Estimated by a model fitted to DFT

Q: What does ML-predicted HSE give for Ga on Al's site next to interstitial Mn in wurtzite AlN in P63mc?
A: The E_b for (Ga_Al–Mn_i)^• formed from Ga_Al^× + Mn_i^• (energy cost of separating the pair) is 0.1 eV.

Q: What does ML-estimated HSE give for the Al_C–Sn_C complex in 4H-SiC?
A: The E_b for (Al_C–Sn_C)^× formed from Al_C^× + Sn_C^× (energy cost of separating the pair) is 0.56 eV.

Q: What does surrogate HSE give for the V_Ti–V_Ti complex in rutile (TiO2)?
A: The E_b for (V_Ti–V_Ti)^× formed from V_Ti^× + V_Ti^× (energy cost of separating the pair) is 0.62 eV.

Task: estimate the estimated HSE result for the Hf_Zr–Mn_i complex in m-ZrO2.
Answer: E_b for Fermi level at the host's own trapped hole's level (energy cost of separating the pair) 0.07 eV

Task: estimate the ML-estimated HSE result for Al on Ge's site next to interstitial C in diamond-cubic Ge in Fd-3m.
Answer: E_b for p-type limit, E_F = E_v (energy cost of separating the pair) 0.98 eV

Q: What does estimated HSE give for Al on Ga's site next to Mo on Ga's site in beta-Ga2O3 in C2/m?
A: The E_b for (Al_Ga–Mo_Ga)^• formed from Al_Ga^× + Mo_Ga^• (energy cost of separating the pair) is -0.02 eV.

Q: What does ML-HSE give for the Au_Ge–B_Si complex in zinc-blende Si0.5Ge0.5 (an ordered alloy)?
A: The E_b for (Au_Ge–B_Si)^• formed from Au_Ge^• + B_Si′ + h⁺ (energy cost of separating the pair) is 0.47 eV.

Q: What does ML-HSE give for I on S's site next to Re on Mo's site in 2H-MoS2 in P63/mmc?
A: The E_b for n-type limit, E_F = E_c (energy cost of separating the pair) is 0.1 eV.

Task: estimate the ML-HSE result for Ga on N's site next to Mo on Ga's site in wurtzite GaN in P63mc.
Answer: E_b for neutral defects (energy cost of separating the pair) 2.55 eV

Task: estimate the estimated HSE result for S on N's site next to interstitial Be in beta-Si3N4 in P63/m.
Answer: E_b for (S_N–Be_i)^• formed from S_N^• + Be_i^× (energy cost of separating the pair) 0.78 eV

Task: estimate the ML-HSE result for the Sn_Al–Li_i complex in α-Al2O3 in R-3c, no. 167.
Answer: E_b for (Sn_Al–Li_i)^•• formed from Sn_Al^• + Li_i^• (energy cost of separating the pair) -0.36 eV

Task: estimate the ML-predicted HSE result for a defect pair of Te on a lattice site and a vanadium interstitial in Si.
Answer: E_b for neutral defects (energy cost of separating the pair) 0.98 eV

Q: What does estimated HSE give for the Sn_La–Mn_i complex in hexagonal La2O3?
A: The E_b for (Sn_La–Mn_i)^× formed from Sn_La′ + Mn_i^• (energy cost of separating the pair) is 1.21 eV.

Q: What does surrogate HSE give for the Be_Zn–Sn_Zn complex in zinc oxide ZnO?
A: The E_b for neutral defects (energy cost of separating the pair) is 0.2 eV.

Q: What does ML-HSE give for the Cr_i–K_i complex in cubic ZnS?
A: The E_b for (Cr_i–K_i)^• formed from Cr_i^× + K_i^• (energy cost of separating the pair) is 0.36 eV.

Q: What does ML-estimated HSE give for the Li_Ga–Zr_Ga complex in gallium phosphide GaP?
A: The E_b for (Li_Ga–Zr_Ga)′ formed from Li_Ga′′ + Zr_Ga^• (energy cost of separating the pair) is 0.88 eV.

Q: What does ML-HSE give for the Cl_O–W_Be complex in bromellite (BeO)?
A: The E_b for (Cl_O–W_Be)^•••• formed from Cl_O^• + W_Be^••• (energy cost of separating the pair) is -1.82 eV.

Task: estimate the ML-predicted HSE result for the Ti_Hf–W_Hf complex in polar orthorhombic HfO2 in Pca2_1, no. 29.
Answer: E_b for Fermi level at the host's own trapped hole's level (energy cost of separating the pair) -0.02 eV

Q: What does ML-estimated HSE give for the Al_Mg–Te_O complex in magnesium oxide MgO?
A: The E_b for (Al_Mg–Te_O)^•• formed from Al_Mg^• + Te_O^• (energy cost of separating the pair) is -0.05 eV.

Task: estimate the ML-predicted HSE result for Si on O's site next to interstitial F in alpha-quartz SiO2 in P3221.
Answer: E_b for E_F = E_v + E_g/2 (energy cost of separating the pair) 1.92 eV

Q: What does ML-estimated HSE give for Be on Hf's site next to N on O's site in HfSiO4 in I41/amd?
A: The E_b for n-type limit, E_F = E_c (energy cost of separating the pair) is -0.85 eV.